Machine-learning estimates for materials that may not exist

1. amorphous As50Sr50 oxynitride with 34% N: ML-HSE06 (remark: a learned potential made the glass) estimated gap with tail states 3.40 eV
2. a-Te41Mg32Se16Sb11: ML-r2SCAN+D3 (remark: a learned potential made the glass) estimated gap without tail states 1.76 eV
3. a-Y0.49Si0.41La0.1OxNy (N/(N+O) = 0.17): ML-HSE06 (remark: a learned potential made the glass) estimated gap with tail states 4.54 eV
4. a-Se67Ge17As16: ML-r2SCAN+D3 (remark: a learned potential made the glass) estimated gap without tail states 1.80 eV